The following values are all machine-learning estimates of the named functional's results, rather than calculations or measurements. Some random noise has been added.

When the interface between Au(111) and O-terminated PtCoO2(0001) (delafossite type) containing 1.0e15 atoms/cm² of F (remark: not checked against measurements) is treated with surrogate r2SCAN meta-GGA, the relaxed separation work is 0.2 J/m^2.
In the case of F on O's site next to S on O's site in monoclinic HfO2 (P21/c), the binding energy E_b (positive = bound) for neutral defects from surrogate HSE06 hybrid DFT is about 0.2 eV.
The surrogate HSE06 hybrid DFT number for the binding energy (neutral defects, positive = bound) of a nearest-neighbor In_Ge–Mn_Ge pair in Ge is 0.04 eV.
Q: What is the surrogate HSE06 hybrid DFT pair binding energy for neutral defects (energy released on pairing) for the La–Zr complex (La_{Si}–Zr_{Si}) in Si? A: 2.8 eV.
For an interface holding 0.83 ML of H between Sb(0001) and B-terminated ScB2(11-21) (aluminium diboride type) (remark: this method has passed no lab check, and failed one on pairs that react), the surrogate r2SCAN+rVV10 relaxed adhesion energy (work per area to split the interface, minimized over which surface keeps the impurity) is 0.8 J/m^2.
The short answer is that the surrogate r2SCAN meta-GGA relaxed separation work for an interface holding H impurities at 1.1e15 cm⁻² between Sb(0001) and TiSi(210) (FeB type) (remark: not checked against measurements) is 0.30 J/m^2.
In the case of O on Si's site next to interstitial Pd in zinc-blende SiGe (F-43m, an ordered alloy), the binding energy of the complex (neutral defects, energy cost of separating the pair) from surrogate HSE06 hybrid DFT is about 1.64 eV.
Surrogate HSE06 hybrid DFT predicts the complex binding energy for neutral pair from neutral constituents (positive = bound) for Br on O's site next to interstitial Na in HfZrO4 (Pc, an ordered alloy) to be about 0.0 eV.
The predicted work of separation after relaxation for a film of Sn(100) on ReB2(11-20) (rhenium diboride type) with 1.2e15 S atoms per square centimetre at the interface (remark: not checked against measurements), using surrogate r2SCAN meta-GGA, is 0.1 J/m^2.
